Machine-learning estimates for possibly hypothetical materials (not first-principles results).

ML-HSE06 predicts that V2Ga2O7 (space group C2/c, no. 15) has a reflectance below the gap of 0.126.
ML-r2SCAN+rVV10 and HSE06 gives NiTe4H8C4Cl2 (space group P2_1, no. 4) a reflectance below the gap of 0.139.
ML-HSE06 gives Ba3Sr6As4C8 (space group I41/amd) a reflectance below the gap of 0.181.
ML-HSE06 predicts that C4H10Cl2GeAs2 (space group P2/c) has a reflectance below the gap of 0.090.
ML-HSE06 predicts that Ba2SrUO6 (space group R-3) has a reflectance below the gap of 0.098.
ML-r2SCAN predicts that Zr3Ac4O12 (space group P1, no. 1) has a reflectance below the gap of 0.123.
ML-HSE06 gives SnMgN2 (space group I-42d, no. 122) a reflectance below the gap of 0.152.
ML-HSE06 predicts that BaCoSe2O6Cl (space group Cmc2_1, no. 36) has a reflectance below the gap of 0.089.